# Estimates from a network trained on simulations for materials that may not exist (not simulated directly)

At the ML model of a dielectric-dependent hybrid+SOC level, the junction between LaInO₃ and Ba₀.₅Pb₀.₅SnO₃, strained to SrTiO₃ (001) (remark: this method failed a lab check) shows a hole barrier from the first layer into the second of 0.14 eV.

At the ML-HSE06+SOC level, the junction between In₀.₅₆₂₅Al₀.₁₈₇₅Ga₀.₂₅As and In₀.₉₃₇₅Ga₀.₀₆₂₅As, strained to AlAs₀.₃₇₅Sb₀.₆₂₅ (001) (remark: this method failed a lab check) shows an electron barrier from the first layer into the second of -0.30 eV.

According to ML-r2SCAN+U and HSE06, K4UO2(CO3)3 (C2/c) has a static permittivity of 6.29.

At the ML-r2SCAN+rVV10 level, KMgF₃(100)/NaF(100) (remark: this method failed a lab check) shows a work of separation of 0.70 J/m².

At the ML-r²SCAN level, a trigonal AlGaRb(0001) slab (P-3m1) shows a surface energy of 0.10 J/m².

At the ML-r²SCAN level, monoclinic MoO₃ (Pc) shows a static permittivity of 25.8.

According to ML-r2SCAN+rVV10, tetragonal Ru₂Zn₃HoSr (P4/nmm) has an energy of formation of -0.25 eV per atom.

At the ML-HSE level, monoclinic TiNa₂Te₃O₁₂ (C2/m) shows an estimated band gap of 3.42 eV.

According to ML-r²SCAN, Sr2Zn5O3 (P4212) has an energy of formation of -1.45 eV per atom.

At the ML-r2SCAN+rVV10 level, rhombohedral Al₂BaO₄ (R-3c) shows a shear modulus of 36.6 GPa.

According to ML-r2SCAN+D3, amorphous Ge–Te–Se (23 at.% Ge, 48 at.% Te and 29 at.% Se) (remark: a learned potential made the glass) has an estimated gap without tail states of 1.15 eV.

At the ML-r²SCAN level, rhombohedral Ga₂LiTlCs₄F₁₂ (R-3m) (T/K = 300) shows an isotopically pure lattice thermal conductivity of 0.68 W/(m K).

At the ML-r2SCAN+rVV10 level, orthorhombic Na₂KP (Imma) shows a mean electron mass of 0.177 electron masses.

According to ML-HSE, a monoclinic InZnLaTe₃(101) slab (P2₁/m) (from the bulk band edges) has an ionization potential of 4.79 eV.

According to ML-r²SCAN, WSi2 on ZnO(0001) has an interface energy of -0.26 J/m².

According to ML-r²SCAN, rhombohedral NbTi₄ON₄ (R3m) has a bulk modulus of 281 GPa.

At the ML-r²SCAN level, triclinic MoNa₄Se₅ (P1) shows an energy of formation of -0.92 eV per atom.

According to an ML model of a learned potential, amorphous Si-Al-La-O-N (cation ratio Si:Al:La = 76:13:11, N/(N+O) = 0.37) has a density of 3.20 g/cm³.

At the ML-r²SCAN level, AlNbO3 (Pnma) shows a mean electron mass of 1.78 electron masses.

At the ML-r2SCAN+rVV10 level, a tetragonal SnTl₄As₂Se(110) slab (I-42m) shows a surface energy of 0.33 J/m².

According to an ML model of the study of adsorption in HSE06+D4 (starting from r2SCAN's structures), a monoclinic C₁₀H₁₉N₂O₄P(001) slab (P2₁) has an adsorption energy of F by HSE06+D4 of 1.10 eV.

At the ML-r²SCAN level, hexagonal Ti₄AuN₃ (P6₃/mmc) shows an estimated band gap of 0.00 eV.

According to ML-r²SCAN, tetragonal GaAlPd₂Sr (P4/nmm) has a plasma frequency of 5.05 eV.

According to ML-r²SCAN, CaSi(PO4)2 (C2/m) has a mean electron mass of 0.63 electron masses.